Predictions of a model fitted to DFT for real and hypothetical materials (not first-principles results):

According to ML-r2SCAN, trigonal CaTiIrO6 [P312] has an electron mass (along c) of 11.2 m_e.
At the ML-r²SCAN+rVV10 level, Ir(001) on LaOBr(001) (matlockite structure) (remark: this method failed a lab check) shows a contact angle of 145 degrees.
According to ML-r2SCAN, tetragonal Y3Hg2 [P4/mbm] has a hydrostatic bulk modulus of 62 GPa.
According to ML-r2SCAN, monoclinic Lu6C2O2N [C2/m] has a reflectance (550 nm) of 29.6 %.